Surrogate-model predictions for known or invented materials:

formula; symmetry; theory; ρ × λ (best axis) [×10⁻¹⁶ Ω m²]
tetragonal NiPt5P; P4/mmm, no. 123; ML-DFT-r2SCAN; 12.0
LaPd2In4; Pnma; ML-DFT-r2SCAN; 11.8
tetragonal Pt2AuBi; P4/mmm, no. 123; ML-DFT-r2SCAN; 12.7
tetragonal Pt7ZnSi2; I4/mmm, no. 139; ML-DFT-r2SCAN; 14.7
orthorhombic TaCoNiCu; Pmmm, no. 47; ML-DFT-r2SCAN; 14.0
tetragonal Pd12Cu3Ge; P4/mmm, no. 123; ML-DFT-r2SCAN; 9.4
hexagonal Hf2Mg15Ti; P6/mmm, no. 191; ML-DFT-r2SCAN; 19.6
orthorhombic LuTa10AlSe16; Fdd2, no. 43; ML-DFT-r2SCAN; 64.6
orthorhombic In6RhAu2; Pmc21, no. 26; ML-DFT-r2SCAN; 12.5
rhombohedral Ca2ScTiIn14Pd2Se2; R3m, no. 160; ML-DFT-r2SCAN; 21.9
tetragonal CuTiRh4Al2; P4/mmm, no. 123; ML-DFT-r2SCAN; 20.9
hexagonal Ga3CuAl3P2; P-62m, no. 189; ML-DFT-r2SCAN; 10.9
triclinic HfZrCrInPd5Pt5; P1, no. 1; ML-DFT-r2SCAN; 19.2
orthorhombic ScPd2Ga; Pnma, no. 62; ML-DFT-r2SCAN; 12.9
K6Ga2Bi; Immm; ML-DFT-r2SCAN; 48.7
rhombohedral BaYMg2Sn4; R-3m, no. 166; ML-DFT-r2SCAN; 19.6